Predictions of a model fitted to DFT for real and hypothetical materials (not calculations):

[ML-r2SCAN+rVV10 with HSE06 band edges] film of fluorite CaF₂(110) on orthorhombic GeSe(001): valence band lineup (film measured from the substrate) = -4.49 eV
[ML-r2SCAN+rVV10 with HSE06 band edges] film of monoclinic HfZrO₄(001) [ferroelectric hafnia (100)] on β-TeO₃(01-12), coincidence cell 2: valence band lineup (film measured from the substrate) = 0.99 eV
[ML-r2SCAN+rVV10 with HSE06 band edges] film of SiC(110) (F-43m) on 6H SiC(10-10): valence band lineup (film measured from the substrate) = -0.04 eV
[ML-r2SCAN+rVV10 with HSE06 band edges] film of cubic ZnAl₂O₄(110) on cubic Y₂O₃(110): valence band lineup (film measured from the substrate) = -0.37 eV
[ML-r2SCAN+rVV10 with HSE06 band edges] P21/c La2SiO5(100) on Fd-3m Ge(111): valence band lineup (film measured from the substrate) = -3.51 eV
[ML-r2SCAN+rVV10 with HSE06 band edges] film of fluorite CaF₂(111) on triclinic HfZrO₄(110) [baddeleyite (110)]: valence band lineup (film measured from the substrate) = -2.91 eV
[ML-r2SCAN+rVV10 with HSE06 band edges] film of tetragonal Dy₂O₂Te(103) on cubic ZrO₂(110) (remark: 4f levels left out): valence band lineup (film measured from the substrate) = 2.95 eV
[ML-r2SCAN+rVV10 with HSE06 band edges] film of orthorhombic SrCaSi(100) on cubic GaAs(100): valence band lineup (film measured from the substrate) = -0.01 eV
[ML-r2SCAN+rVV10 with HSE06 band edges] film of cubic BaTe(100) on hexagonal GaN(10-10): valence band lineup (film measured from the substrate) = 0.97 eV
[ML-r2SCAN+rVV10 with HSE06 band edges] film of hexagonal WS₂(0001) on cubic Si(110), coincidence cell 2: valence band lineup (film measured from the substrate) = -0.01 eV
[ML-r2SCAN+rVV10 with HSE06 band edges] film of monoclinic MnPS₃(001) on orthorhombic MgSiN₂(100): valence band lineup (film measured from the substrate) = -0.41 eV
[ML-r2SCAN+rVV10 with HSE06 band edges] film of zircon-type GdVO₄(110) on triclinic Bi₄O₇(010) (remark: 4f levels left out): valence band lineup (film measured from the substrate) = -2.17 eV
[ML-r2SCAN+rVV10 with HSE06 band edges] Pnma SrGd2O4(001) on P42/mnm MnF2(100) (remark: 4f levels left out): valence band lineup (film measured from the substrate) = -0.12 eV
[ML-r2SCAN+rVV10 with HSE06 band edges] film of cubic ZrO₂(111) on cubic CsH(100), coincidence cell 3: valence band lineup (film measured from the substrate) = -3.23 eV
[ML-r2SCAN+rVV10 with HSE06 band edges] film of tetragonal KAgO(101) on loellingite FeAs₂(101): valence band lineup (film measured from the substrate) = -1.20 eV
[ML-r2SCAN+rVV10 with HSE06 band edges] Pbcn CaNb2O6(100) on Pmc21 AlGaN2(100) [wurtzite (11-20)], fit 2: valence band lineup (film measured from the substrate) = -1.68 eV
[ML-r2SCAN+rVV10 with HSE06 band edges] film of orthorhombic BaPbO₃(001) on cubic RbI(110): valence band lineup (film measured from the substrate) = 0.09 eV
[ML-r2SCAN+rVV10 with HSE06 band edges] film of wurtz-stannite Cu₂ZnSiS₄(010) on tetragonal HfO₂(100): valence band lineup (film measured from the substrate) = 2.29 eV
[ML-r2SCAN+rVV10 with HSE06 band edges] film of orthorhombic NaAlF₄(010) on orthorhombic NdGaO₃(100) (remark: 4f levels left out): valence band lineup (film measured from the substrate) = -2.90 eV
[ML-r2SCAN+rVV10 with HSE06 band edges] film of cubic CaO(100) on orthorhombic YFeO₃(100): valence band lineup (film measured from the substrate) = 0.49 eV
[ML-r2SCAN+rVV10 with HSE06 band edges] R-3 CaSnF6(01-12) on Fm-3m SrO(100): valence band lineup (film measured from the substrate) = -5.71 eV
[ML-r2SCAN+rVV10 with HSE06 band edges] film of cubic PbSe(100) on α-CdP₂(010): valence band lineup (film measured from the substrate) = 0.19 eV
[ML-r2SCAN+rVV10 with HSE06 band edges] P42/mnm MgF2(101) on Pna21 CdP2(100): valence band lineup (film measured from the substrate) = -5.59 eV
[ML-r2SCAN+rVV10 with HSE06 band edges] F-43m ZnTe(110) on P-3m1 MgAl2C2(0001): valence band lineup (film measured from the substrate) = -0.32 eV